# ML estimates for known or invented materials (not simulated directly)

Compound & Space group & Case & Method & Remark & Charge-state +2 formation energy (E$_{F}$ at the VB maximum) [eV] \\
\hline
Cu$_{2}$CdSiTe$_{2}$Se$_{2}$ & C2 & vacant Si site ($\mathrm{Va_{Si}}$), under the most favorable growth conditions for the defect & ML-r2SCAN+rVV10 with HSE06 band edges & further charges may be stable & 2.3 \\
Ba3Al2P4 & P-62m & P on Al's site, in the growth that favours it most & ML-r2SCAN+rVV10 with HSE06 band edges & further charges may be stable & 0.1 \\
MgTi2O5 & Cmcm & N on O's site, in the growth that favours it most & ML-r2SCAN with HSE06 band edges & further charges may be stable & -0.9 \\
CaPSe$_{3}$ & P2$_{1}$/c & vacant P site ($\mathrm{Va_{P}}$), under the most favorable growth conditions for the defect & ML-r2SCAN+rVV10 with HSE06 band edges & further charges may be stable & 0.3 \\
CaGeN$_{2}$ & I$\bar{4}$2d & vacant N site ($\mathrm{Va_{N}}$), under the most favorable growth conditions for the defect & ML-r2SCAN with HSE06 band edges & further charges may be stable & -0.7 \\
SSiO$_{4}$ & I4$_{1}$/amd & S interstitial ($\mathrm{S_{i}}$), under the most favorable growth conditions for the defect & ML-r2SCAN with HSE06 band edges & further charges may be stable & 0.3 \\
BaY$_{2}$O$_{4}$ & P2$_{1}$/m & O interstitial ($\mathrm{O_{i}}$), under the most favorable growth conditions for the defect & ML-r2SCAN with HSE06 band edges & further charges may be stable & 1.0 \\
SrYF$_{5}$ & C2/c & substitutional S on the F site ($\mathrm{S_{F}}$), under the most favorable growth conditions for the defect & ML-r2SCAN with HSE06 band edges & further charges may be stable & -3.3 \\
Ca2InO2(AsO4) & Cmc21 & Ca vacancy, in the growth that favours it most & ML-r2SCAN with HSE06 band edges & further charges may be stable & 2.3 \\
Mg2NCl & I41/amd & interstitial N, in the growth that favours it most & ML-r2SCAN with HSE06 band edges & further charges may be stable & 1.2 \\
CaMg$_{2}$B$_{2}$C$_{4}$Cl$_{39}$ & Imma & vacant C site ($\mathrm{Va_{C}}$), under the most favorable growth conditions for the defect & ML-r2SCAN with HSE06 band edges & further charges may be stable & 1.2 \\
ZnSnO$_{3}$ & R$\bar{3}$ & substitutional N on the O site ($\mathrm{N_{O}}$), under the most favorable growth conditions for the defect & ML-r2SCAN with HSE06 band edges & further charges may be stable & 0.7 \\
MgSiO3 & R-3 & Cr on Mg's site, in the growth that favours it most & ML-r2SCAN with HSE06 band edges & further charges may be stable & -5.0 \\
Sb6HfO8(AsO4)2 & C2 & interstitial O, in the growth that favours it most & ML-r2SCAN with HSE06 band edges & further charges may be stable & 0.6 \\
Y14Ga2Bi2O27 & C2/c & interstitial Bi, in the growth that favours it most & ML-r2SCAN with HSE06 band edges & further charges may be stable & 0.5 \\
ordered Ba$_{2}$Te$_{0.5}$Se$_{3.5}$P & P2$_{1}$/m & substitutional Sb on the Te site ($\mathrm{Sb_{Te}}$), under the most favorable growth conditions for the defect & ML-r2SCAN+rVV10 with HSE06 band edges & further charges may be stable & 0.5 \\
Cu$_{2}$CdTiS$_{4}$ & Pc & Cd antisite on the Cu site ($\mathrm{Cd_{Cu}}$), under the most favorable growth conditions for the defect & ML-r2SCAN+rVV10 with HSE06 band edges & further charges may be stable & -0.1 \\
KNb$_{3}$O$_{8}$ & Cmcm & substitutional vanadium on the Nb site, under the most favorable growth conditions for the defect & ML-r2SCAN with HSE06 band edges & further charges may be stable & -1.7 \\
NaP & P2$_{1}$2$_{1}$2$_{1}$ & substitutional Zn on the P site ($\mathrm{Zn_{P}}$), under the most favorable growth conditions for the defect & ML-r2SCAN with HSE06 band edges & further charges may be stable & 1.2 \\
Mg$_{4}$GeN$_{4}$ & P2$_{1}$/c & N interstitial ($\mathrm{N_{i}}$), under the most favorable growth conditions for the defect & ML-r2SCAN with HSE06 band edges & further charges may be stable & 1.6 \\
ordered Ga$_{1.75}$Al$_{0.25}$O$_{3}$ & P$\bar{1}$ & vacant Al site ($\mathrm{Va_{Al}}$), under the most favorable growth conditions for the defect & ML-r2SCAN with HSE06 band edges & further charges may be stable & 4.5 \\
ordered AgInSe$_{0.5}$S$_{1.5}$ & C2 & substitutional vanadium on the In site, under the most favorable growth conditions for the defect & ML-r2SCAN+rVV10 with HSE06 band edges & further charges may be stable & 0.4 \\
CaSnS$_{3}$ & Pnma & substitutional Al on the Sn site ($\mathrm{Al_{Sn}}$), under the most favorable growth conditions for the defect & ML-r2SCAN with HSE06 band edges & further charges may be stable & 0.7 \\
LiZrON & Cmcm & O interstitial ($\mathrm{O_{i}}$), under the most favorable growth conditions for the defect & ML-r2SCAN with HSE06 band edges & further charges may be stable & 2.1 \\
MgHfP2 & I-42d & interstitial P, in the growth that favours it most & ML-r2SCAN with HSE06 band edges & further charges may be stable & 1.1 \\
monoclinic perovskite BiScO$_{3}$ & - & substitutional N on the O site ($\mathrm{N_{O}}$), under the most favorable growth conditions for the defect & ML-r2SCAN with HSE06 band edges & further charges may be stable & 1.3 \\
Er3AlN4 & Cm & N on Al's site, in the growth that favours it most & ML-r2SCAN with HSE06 band edges & further charges may be stable & 4.0 \\
stannite CuZn$_{2}$InSe$_{4}$ & - & substitutional Ce on the Zn site ($\mathrm{Ce_{Zn}}$), under the most favorable growth conditions for the defect & ML-r2SCAN with HSE06 band edges & further charges may be stable & 1.1 \\
Si$_{3}$N$_{4}$ & P6$_{3}$/m & substitutional Fe on the Si site ($\mathrm{Fe_{Si}}$), under the most favorable growth conditions for the defect & ML-r2SCAN with HSE06 band edges & further charges may be stable & 3.1 \\
Cu$_{2}$SiTe$_{3}$ & Cc & Si interstitial ($\mathrm{Si_{i}}$), under the most favorable growth conditions for the defect & ML-r2SCAN+rVV10 with HSE06 band edges & further charges may be stable & 2.4 \\
Sr$_{2}$NbN$_{3}$ & C2/c & vacant Nb site ($\mathrm{Va_{Nb}}$), under the most favorable growth conditions for the defect & ML-r2SCAN with HSE06 band edges & further charges may be stable & 0.7 \\
K$_{2}$Zn$_{3}$S$_{4}$ & Cm & S antisite on the Zn site ($\mathrm{S_{Zn}}$), under the most favorable growth conditions for the defect & ML-r2SCAN+rVV10 with HSE06 band edges & further charges may be stable & 1.0 \\